# Learned estimates of DFT results for possibly hypothetical materials

an ML model of a dielectric-dependent hybrid with spin–orbit coupling predicts that the LaScO3/NaSbO3 heterojunction, (001) orientation, at the in-plane lattice constant of PbTiO3 (remark: this method failed a lab check) has a valence-band offset (LaScO3 minus NaSbO3) of 0.73 eV.
an ML model of a dielectric-dependent hybrid with spin–orbit coupling gives the β-Al1.25In0.25Ga0.5O3/β-Al0.25In0.5Ga1.25O3 heterojunction, (010) orientation, at the in-plane lattice constant of β-Al0.25Ga1.75O3 (remark: this method failed a lab check) a valence-band offset (β-Al1.25In0.25Ga0.5O3 minus β-Al0.25In0.5Ga1.25O3) of -0.30 eV.
an ML model of a dielectric-dependent hybrid with spin–orbit coupling predicts that the KSb0.5Ta0.5O3/Ba0.5Sr0.5Zr0.25Sn0.75O3 heterojunction, (001) orientation, at the in-plane lattice constant of LaAl0.5Y0.5O3 (remark: this method failed a lab check) has a valence-band offset (KTa0.5Sb0.5O3 minus Ba0.5Sr0.5Zr0.25Sn0.75O3) of 0.04 eV.
an ML model of a dielectric-dependent hybrid with spin–orbit coupling predicts that the β-Al0.25In0.25Ga1.5O3/β-AlGaO3 heterojunction, (010) orientation, at the in-plane lattice constant of β-Al1.5In0.5O3 (remark: this method failed a lab check) has a valence-band offset (β-Al0.25In0.25Ga1.5O3 minus β-AlGaO3) of 0.03 eV.
an ML model of a dielectric-dependent hybrid with spin–orbit coupling gives SrGeO3/BiScO3 on La0.5Bi0.5In0.5Lu0.5O3(001) (remark: this method failed a lab check) a valence-band offset (SrGeO3 minus BiScO3) of -0.42 eV.
an ML model of a dielectric-dependent hybrid with spin–orbit coupling predicts that the β-Al0.75In0.5Ga0.75O3/β-AlGaO3 heterojunction, (−201) orientation, at the in-plane lattice constant of β-Al0.25Ga1.75O3 (remark: this method failed a lab check) has a valence-band offset (β-Al0.75In0.5Ga0.75O3 minus β-AlGaO3) of 0.51 eV.
an ML model of a dielectric-dependent hybrid with spin–orbit coupling predicts that the PbSnO3/LaScO3 heterojunction, (001) orientation, at the in-plane lattice constant of PrScO3 (remark: this method failed a lab check) has a valence-band offset (PbSnO3 minus LaScO3) of 0.57 eV.
an ML model of a dielectric-dependent hybrid with spin–orbit coupling predicts that the KSb0.25Ta0.75O3/Ag0.5K0.5TaO3 heterojunction, (001) orientation, at the in-plane lattice constant of PbZr0.5Hf0.5O3 (remark: this method failed a lab check) has a valence-band offset (KTa0.75Sb0.25O3 minus K0.5Ag0.5TaO3) of -0.31 eV.
an ML model of a dielectric-dependent hybrid with spin–orbit coupling predicts that the PbTi0.25Sn0.75O3/KNbO3 heterojunction, (001) orientation, at the in-plane lattice constant of YLuO3 (remark: this method failed a lab check) has a valence-band offset (PbSn0.75Ti0.25O3 minus KNbO3) of 0.39 eV.
an ML model of a dielectric-dependent hybrid with spin–orbit coupling gives the β-Al0.25In0.25Ga1.5O3/β-Ga1.25Al0.75O3 heterojunction, (−201) orientation, at the in-plane lattice constant of β-Al1.5Ga0.5O3 (remark: this method failed a lab check) a valence-band offset (β-Al0.25In0.25Ga1.5O3 minus β-Al0.75Ga1.25O3) of 0.31 eV.
an ML model of a dielectric-dependent hybrid with spin–orbit coupling predicts that the SrTi0.75Zr0.25O3/LaSc0.5Al0.5O3 heterojunction, (001) orientation, at the in-plane lattice constant of NdScO3 (remark: this method failed a lab check) has a valence-band offset (SrZr0.25Ti0.75O3 minus LaAl0.5Sc0.5O3) of 0.14 eV.
an ML model of a dielectric-dependent hybrid with spin–orbit coupling predicts that the YScO3/PbTi0.5Sn0.5O3 heterojunction, (001) orientation, at the in-plane lattice constant of AgTaO3 (remark: this method failed a lab check) has a valence-band offset (YScO3 minus PbSn0.5Ti0.5O3) of -0.87 eV.
an ML model of a dielectric-dependent hybrid with spin–orbit coupling predicts that β-Al0.5In0.25Ga1.25O3/β-Al0.5In0.5GaO3 on β-Al0.25Ga1.75O3(−201) (remark: this method failed a lab check) has a valence-band offset (β-Al0.5In0.25Ga1.25O3 minus β-Al0.5In0.5GaO3) of -0.26 eV.
an ML model of a dielectric-dependent hybrid with spin–orbit coupling predicts that the β-In0.5Al0.5GaO3/β-Ga0.75Al1.25O3 heterojunction, (010) orientation, at the in-plane lattice constant of β-Al0.75Ga1.25O3 (remark: this method failed a lab check) has a valence-band offset (β-Al0.5In0.5GaO3 minus β-Al1.25Ga0.75O3) of 0.35 eV.
an ML model of a dielectric-dependent hybrid with spin–orbit coupling gives the Bi0.5La0.5InO3/Ba0.5Pb0.5Sn0.25Ti0.75O3 heterojunction, (001) orientation, at the in-plane lattice constant of PrScO3 (remark: this method failed a lab check) a valence-band offset (La0.5Bi0.5InO3 minus Ba0.5Pb0.5Sn0.25Ti0.75O3) of 0.22 eV.
an ML model of a dielectric-dependent hybrid with spin–orbit coupling predicts that the β-Al0.75In0.5Ga0.75O3/β-Al1.25In0.25Ga0.5O3 heterojunction, (010) orientation, at the in-plane lattice constant of β-Ga2O3 (remark: this method failed a lab check) has a valence-band offset (β-Al0.75In0.5Ga0.75O3 minus β-Al1.25In0.25Ga0.5O3) of 0.18 eV.
an ML model of a dielectric-dependent hybrid with spin–orbit coupling predicts that the Pb0.5Ba0.5TiO3/NaSbO3 heterojunction, (001) orientation, at the in-plane lattice constant of CaSnO3 (remark: this method failed a lab check) has a valence-band offset (Ba0.5Pb0.5TiO3 minus NaSbO3) of 1.73 eV.
an ML model of a dielectric-dependent hybrid with spin–orbit coupling predicts that CaTiO3/BaTiO3 on LaAlO3(001) (remark: this method failed a lab check) has a valence-band offset (CaTiO3 minus BaTiO3) of -0.36 eV.
an ML model of a dielectric-dependent hybrid with spin–orbit coupling predicts that the SrSnO3/KSb0.5Ta0.5O3 heterojunction, (001) orientation, at the in-plane lattice constant of BiLuO3 (remark: this method failed a lab check) has a valence-band offset (SrSnO3 minus KTa0.5Sb0.5O3) of -0.20 eV.
an ML model of a dielectric-dependent hybrid with spin–orbit coupling predicts that the SrSnO3/AgTaO3 heterojunction, (001) orientation, at the in-plane lattice constant of SrTiO3 (remark: this method failed a lab check) has a valence-band offset (SrSnO3 minus AgTaO3) of -1.26 eV.
an ML model of a dielectric-dependent hybrid with spin–orbit coupling gives the Na0.5K0.5NbO3/La0.5Bi0.5Al0.5Ga0.5O3 heterojunction, (001) orientation, at the in-plane lattice constant of KTaO3 (remark: this method failed a lab check) a valence-band offset (K0.5Na0.5NbO3 minus La0.5Bi0.5Al0.5Ga0.5O3) of -0.32 eV.
an ML model of a dielectric-dependent hybrid with spin–orbit coupling predicts that the SrHfO3/BiY0.5In0.5O3 heterojunction, (001) orientation, at the in-plane lattice constant of LaYO3 (remark: this method failed a lab check) has a valence-band offset (SrHfO3 minus BiIn0.5Y0.5O3) of -1.08 eV.
an ML model of a dielectric-dependent hybrid with spin–orbit coupling gives the β-In0.5Al0.5GaO3/β-Al0.25In0.25Ga1.5O3 heterojunction, (001) orientation, at the in-plane lattice constant of β-In0.25Ga1.75O3 (remark: this method failed a lab check) a valence-band offset (β-Al0.5In0.5GaO3 minus β-Al0.25In0.25Ga1.5O3) of 0.15 eV.
an ML model of a dielectric-dependent hybrid with spin–orbit coupling predicts that the KNb0.5Ta0.5O3/KNb0.25Ta0.75O3 heterojunction, (001) orientation, at the in-plane lattice constant of Ba0.5Ca0.5HfO3 (remark: this method failed a lab check) has a valence-band offset (KTa0.5Nb0.5O3 minus KTa0.75Nb0.25O3) of 0.08 eV.
an ML model of a dielectric-dependent hybrid with spin–orbit coupling gives SrZrO3/LaYO3 on KTaO3(001) (remark: this method failed a lab check) a valence-band offset (SrZrO3 minus LaYO3) of -0.49 eV.
an ML model of a dielectric-dependent hybrid with spin–orbit coupling gives the CaZrO3/SrSnO3 heterojunction, (001) orientation, at the in-plane lattice constant of NdGaO3 (remark: this method failed a lab check) a valence-band offset (CaZrO3 minus SrSnO3) of 0.39 eV.
an ML model of a dielectric-dependent hybrid with spin–orbit coupling predicts that CaSnO3/Ba0.5Pb0.5TiO3 on NdScO3(001) (remark: this method failed a lab check) has a valence-band offset (CaSnO3 minus Ba0.5Pb0.5TiO3) of -1.63 eV.
an ML model of a dielectric-dependent hybrid with spin–orbit coupling predicts that the Sr0.5Ba0.5HfO3/NaSbO3 heterojunction, (001) orientation, at the in-plane lattice constant of PrScO3 (remark: this method failed a lab check) has a valence-band offset (Ba0.5Sr0.5HfO3 minus NaSbO3) of 0.09 eV.
an ML model of a dielectric-dependent hybrid with spin–orbit coupling predicts that the Sr0.5Ba0.5ZrO3/Y0.5La0.5LuO3 heterojunction, (001) orientation, at the in-plane lattice constant of La0.5Y0.5Sc0.75Lu0.25O3 (remark: this method failed a lab check) has a valence-band offset (Ba0.5Sr0.5ZrO3 minus La0.5Y0.5LuO3) of -0.97 eV.
an ML model of a dielectric-dependent hybrid with spin–orbit coupling gives the β-AlGaO3/β-Ga0.5Al1.5O3 heterojunction, (010) orientation, at the in-plane lattice constant of β-Ga2O3 (remark: this method failed a lab check) a valence-band offset (β-AlGaO3 minus β-Al1.5Ga0.5O3) of 0.13 eV.
an ML model of a dielectric-dependent hybrid with spin–orbit coupling predicts that the NaNb0.5Ta0.5O3/SrZrO3 heterojunction, (001) orientation, at the in-plane lattice constant of KTaO3 (remark: this method failed a lab check) has a valence-band offset (NaTa0.5Nb0.5O3 minus SrZrO3) of 0.45 eV.
an ML model of a dielectric-dependent hybrid with spin–orbit coupling predicts that BaSn0.75Ti0.25O3/Ba0.5Pb0.5Zr0.5Sn0.5O3 on SrTiO3(001) (remark: this method failed a lab check) has a valence-band offset (BaSn0.75Ti0.25O3 minus Ba0.5Pb0.5Zr0.5Sn0.5O3) of -0.82 eV.